Estimates for ideal, clean interfaces

Cu(100)/HfGeO4(001) junction by ML-predicted r2SCAN+rVV10 (remark: this method failed a lab check: work of separation) → W_sep 0.89 J/m²
interface between Nb(110) and BN(0001) (layered boron nitride structure) by ML-predicted r2SCAN+rVV10 (remark: this method failed its lab check) → W_sep 0.45 J/m²
CuTe(001)/DyH2(111) junction by ML-predicted r2SCAN+rVV10 → W_sep 1.18 J/m²
Ni3S2(10-11)/SiSe2(110) junction by ML-predicted r2SCAN+rVV10 (remark: this method failed a lab check: work of separation) → W_sep 0.57 J/m²
MoSi2(001)/monoclinic HfZrO4(001) [ferroelectric hafnia (100)] junction by ML-predicted r2SCAN+rVV10 (remark: this method failed a lab check: work of separation) → W_sep 1.7 J/m²
Mo(110)/Pd16S7(110) junction by ML-predicted r2SCAN+rVV10 → W_sep 4.01 J/m²
ThGe(100)/AlGaAs2(100) [zincblende (110)] junction by ML-predicted r2SCAN+rVV10 (remark: this method failed a lab check: work of separation) → W_sep 1.17 J/m²
Mo2N(001)/TiO2(100) (P42/mnm) junction by ML-predicted r2SCAN+rVV10 (remark: this method failed a lab check: work of separation) → W_sep 1.8 J/m²
Zr5Al3C(10-10)/HoTe(100) junction by ML-predicted r2SCAN+rVV10 → W_sep 1.57 J/m²
Pnma Nb2C(201) on Pna21 ZnSiN2(100) by ML-predicted r2SCAN+rVV10 (remark: this method failed a lab check: work of separation) → W_sep 2.92 J/m²
CaAl4O7(110)/YNbO4(010) junction by ML-predicted r2SCAN+rVV10 → W_sep 1.52 J/m²
Ni3Sn4(001)/Dy(10-11) junction by ML-predicted r2SCAN+rVV10 → W_sep 2.62 J/m²
interface between Ca(111) and Mo-terminated SrMoO3(001) (cubic perovskite type) by ML-predicted r2SCAN+rVV10 (remark: this method has passed no lab check, and failed one on pairs that react) → W_sep 2.15 J/m²
Pnma Ni2Ge(100) on P-6m2 NbN(10-11) by ML-predicted r2SCAN+rVV10 → W_sep 3.74 J/m²
Im-3m W(110) on Fm-3m Rb2PtCl6(100) by ML-predicted r2SCAN+rVV10 (remark: this method failed a lab check: work of separation) → W_sep 0.48 J/m²
La(111) on Sn-ended Zr2SnC(0001) (211 MAX structure) by ML-predicted r2SCAN+rVV10 (remark: this method has passed no lab check, and failed one on pairs that react) → W_sep 2.7 J/m²
TaO2(110)/FePt(101) junction by ML-predicted r2SCAN+rVV10 → W_sep 1.71 J/m²
P63/mmc Ta2GaC(0001) on Fd-3m SrPd2(111) by ML-predicted r2SCAN+rVV10 → W_sep 2.79 J/m²
R-3m PdCoO2(01-12) on I4/mmm TiH2(101) by ML-predicted r2SCAN+rVV10 → W_sep 2.66 J/m²
Pm-3n Cr3Si(111) on Im-3m W(100) by ML-predicted r2SCAN+rVV10 → W_sep 6.12 J/m²
Fm-3m Rh(110) on Pm-3m PbTiO3(110) by ML-predicted r2SCAN+rVV10 (remark: this method failed a lab check: work of separation) → W_sep 2.15 J/m²
Ta(100)/MgSiAs2(110) junction by ML-predicted r2SCAN+rVV10 (remark: this method failed a lab check: work of separation) → W_sep 3.31 J/m²
ZrNi3(10-11)/YCo5(10-10) junction by ML-predicted r2SCAN+rVV10 → W_sep 4.42 J/m²
bcc W(100)/TiSi(001) junction by ML-predicted r2SCAN+rVV10 → W_sep 4.92 J/m²
LaS(100)/Zr3Te(100) junction by ML-predicted r2SCAN+rVV10 → W_sep 1.73 J/m²
TaNi2(112)/SnF4(001) junction by ML-predicted r2SCAN+rVV10 (remark: this method failed a lab check: work of separation) → W_sep 1.89 J/m²
Cu2O(111)/NiPS3(001) junction by ML-predicted r2SCAN+rVV10 → W_sep 0.49 J/m²
Ni2B(211)/Mg2PN3(100) junction by ML-predicted r2SCAN+rVV10 (remark: this method failed a lab check: work of separation) → W_sep 1.72 J/m²
Os(10-10)/SrGa4(112) junction by ML-predicted r2SCAN+rVV10 → W_sep 3.32 J/m²
ZrGe(010)/ZrB2(10-11) junction by ML-predicted r2SCAN+rVV10 → W_sep 2.89 J/m²
CuAu(110)/Re(10-10) junction by ML-predicted r2SCAN+rVV10 → W_sep 3.63 J/m²
cubic ZrO2(111)/CuSbS2(001) junction by ML-predicted r2SCAN+rVV10 → W_sep 0.72 J/m²